Output of a DFT surrogate for materials that may not exist (not simulated directly).

With ML-r2SCAN, we obtain for Zn₂SeO (space group P3m1, trigonal) a mean linear thermal expansion at 300 K of 6.8 ppm/K.

With ML-r2SCAN, we obtain for Mg₂₄Zr₄₀Zn₇Au (space group P4/mmm, tetragonal) a mean linear thermal expansion at 300 K of 10.2 ppm/K.

Calculations on YGaAs2 (space group I-42d) with ML-r2SCAN+rVV10 yield a mean linear thermal expansion at 300 K of 8.2 ppm/K.

With ML-r2SCAN, we obtain for Mn₂PdIn (space group Fm3̄m, cubic) a mean linear thermal expansion at 300 K of 16.8 ppm/K.

With ML-r2SCAN, quasi-harmonic to first order, we obtain for Cs₂SnPdF₆ (space group Fm3̄m, cubic) a mean linear thermal expansion at 300 K by r2SCAN of 21.7 10⁻⁶/K.

Calculations on Sc4Ga3Ge (space group Imm2) with ML-r2SCAN, quasi-harmonic to first order yield a mean linear thermal expansion at 300 K by r2SCAN of 12.0 10⁻⁶/K.

Calculations on ScPd₃Cu₂ (space group Fd3̄m, cubic) with ML-r2SCAN yield a mean linear thermal expansion at 300 K of 12.9 ppm/K.

Calculations on Na₆Ca₃Bi₂As₂₁Ir₂₄ (space group F4̄3m, cubic) with ML-r2SCAN yield a mean linear thermal expansion at 300 K of 9.2 ppm/K.

With ML-r2SCAN, quasi-harmonic to first order, we obtain for CoIr₄ (space group I4/m, tetragonal) a mean linear thermal expansion at 300 K by r2SCAN of 7.2 10⁻⁶/K.

With ML-r2SCAN, we obtain for MgNi3N2 (space group Imma) a mean linear thermal expansion at 300 K of 8.8 ppm/K.

With ML-r2SCAN, we obtain for MgMoRu₂ (space group P4/mmm, tetragonal) a mean linear thermal expansion at 300 K of 7.9 ppm/K.

With ML-r2SCAN, we obtain for Ac5In14Ga21P40 (space group Pba2) a mean linear thermal expansion at 300 K of 6.5 ppm/K.